According to ML-r2SCAN meta-GGA, HoAsO₃ in #160 has a F_vib including zero-point energy at 100 K of 58.1 meV/atom.
At the ML-r²SCAN+U level, a neutral Ni vacancy (V(Ni)) in LaNiF₅ in #14 (Ni-rich conditions) shows a change in total magnetization of 0.89 Bohr magnetons.
At the ML-r²SCAN + SOC level, Rb₅HCl₄ in #139 shows a linear-in-k valence-band spin-splitting parameter of 0.0000 eV Å.
At the ML-r²SCAN+rVV10 and r²SCAN level, Pa₃TaTl₁₂S₁₆ in #2 shows a Froehlich coupling parameter of the electron polaron of 4.9.
According to ML-r²SCAN+rVV10 shifted to the HSE06 gap, CsRb₂CuS₂ in #58 has a direct absorption onset at α = 10 μm⁻¹ of 4.03 eV.
At the ML-r2SCAN meta-GGA level, VTa₂B₆ in #191 shows a reflectance at 650 nm of 68.2 %.
At the ML-r²SCAN+rVV10 level, W-ended W₂B(001) covered by W(110) (remark: this method failed a lab check) shows a Young's contact angle of 47 degrees.
At the ML-r2SCAN meta-GGA level, La6Mg5Al in Cmmm shows a N(E_F) of 1.07 per eV per atom.